Approximate values: calculated results with some random noise added.

As for the carbon-vacancy pair (C(O)–v(O)) in HfZrO4 (Pc, #7, ordered alloy), the metastable (0/-) CTL below the CBM with approximate HSE06 comes out at about 0.8 eV.
Note on Al for Si in the film (site 4, with 6 Ti, 2 Ge and 2 Si as neighbours) at a contact of amorphous Ti0.62(Si,Ge)0.38 on Si0.5Ge0.5, sample 4: change in n-type Schottky barrier height with approximate r²SCAN (VASP, relaxed, k points: 4) is -0.06 eV.
For a system consisting of Pd(i) migration in rutile TiO2 (P4_2/mnm, #136, q = +2), the approximate r2SCAN upper bound on the 3D migration barrier is about 1.55 eV.
For C on Ge's site next to Si on Ge's site in diamond-cubic Ge (Fd-3m), the approximate HSE06 E_bind (> 0 is attractive) for neutral defects is -0.2 eV.
The (0/-) CTL above the VBM that approximate r2SCAN assigns to the gallium-gallium pair (Ga(As)–Ga(As)) in ZB GaAs is about 0.2 eV.
For Al on Si's site next to La on Hf's site in HfSiO4 (I41/amd) (remark: Al_Si–La_Hf can rearrange into a lower defect), the approximate r2SCAN E_bind (> 0 is attractive) for Al(Si)^{0} + La(Hf)^{+} → (Al(Si)–La(Hf))^{+} is -0.1 eV.
For a system consisting of S migration by the vacancy mechanism in GeO2 (P42/mnm, rutile, on O's site, paired with a vacancy of O, charge +2), the approximate HSE06 (0 0 1) in-plane migration barrier is about 2.00 eV.
